Predictions of a model fitted to DFT.

ML-r2SCAN+rVV10 predicts that amorphous Al₃₉As₃₂Se₂₉ (remark: a learned potential made the glass) has a ΔE_form of -0.60 eV atom⁻¹.
ML-r2SCAN+rVV10 gives amorphous In₀.₆₇Ti₀.₁₅Ga₀.₁₁Nb₀.₀₇O₁.₆₄₅ (remark: a learned potential made the glass) a ΔE_form of -2.16 eV atom⁻¹.
ML-r2SCAN+rVV10 gives amorphous Hf₀.₄₅Zr₀.₂₇Al₀.₂₃Nb₀.₀₅O₁.₉₁ (remark: a learned potential made the glass) a ΔE_form of -3.55 eV atom⁻¹.
ML-r2SCAN+rVV10 gives amorphous Si89Al11 oxynitride with 30% N (remark: a learned potential made the glass) a ΔE_form of -2.31 eV atom⁻¹.